Predictions of a model fitted to DFT for materials that may not exist (not first-principles results)

Within ML-r²SCAN with HSE06's shift, amorphous Zr42Nb24Ta20Te14 oxide (remark: a learned potential made the glass; this method failed a lab check) is found to have a predicted Tauc gap of 4.22 eV.
Within ML-r²SCAN with HSE06's shift, Al0.26Ge0.13Se0.61 glass (remark: a learned potential made the glass; this method failed a lab check) is found to have a predicted Tauc gap of 2.08 eV.